Estimates, from a fitted model

Columns: ML-estimated energy gap [eV]; ML-estimated thermal conductivity λ [W m⁻¹ K⁻¹]
Na3SeI = 3.08, 1.35
Sr2(H4TeS6)(H6TeS6)·2H2O = 2.75, 0.69
NaZn2H7Ru = 3.32, 1.46
Rb5ClO6 = 3.88, 0.79
P0.5PbSe3Ta0.5 = 1.21, 0.57
SbCo3Ag3P6O21 = 3.25, 1.37
Sr2CaSi2O7 = 6.86, 1.91
NaLa5Sr4Se12 (P-421c) = 2.45, 0.86
Y2CI2 (P-3m1) = 0.82, 2.34
europium barium cadmium arsenide (Eu0.98Ba0.02Cd2As2) = 0.77, 2.56
Cs1.92Rb0.08In2Cl6 = 2.93, 0.70
sodium potassium arsenide (Na2KAs) (Fm-3m) = 1.09, 1.54
GaO = 3.39, 20.1
lithium sodium oxide (Li1.7Na0.3O2) = 3.03, 2.77
MgBaTeSe = 2.75, 1.29
CsBr0.1I2.9 = 1.70, 0.297
Gd0.5Y0.5PSe (P4/nmm) = 0.96, 1.85
La2CdSe4 = 1.92, 1.25
AgInGeS4 = 2.58, 0.91
calcium lanthanum telluride (Ca1.5La1.5Te4) = 1.53, 1.10
Sr3Sc4O9 = 5.44, 3.23
Y2KC3O9F = 6.28, 1.63
magnesium copper zinc oxide (Mg0.98Cu0.02Zn3O4) = 3.62, 16.7
Si0.76Sn0.19Se (P63mc) = 1.54, 1.39
ZnPAuS4 = 2.54, 1.25
Cs2SnI5.55Cl0.45 = 1.28, 0.374
Sr3La0.3Bi0.7P3O12 = 4.34, 1.37
vanadium molybdenum selenide (V0.01Mo0.99Se2) (P63/mmc) = 1.42, 27.9
P0.25Sb0.75TeI = 1.24, 0.71
gallium silver tin selenide (GaAgSn3Se8) = 1.42, 0.68
Bi5Te8Hg = 0.23, 0.77
Zn10Be3ErKTe15 = 2.07, 1.84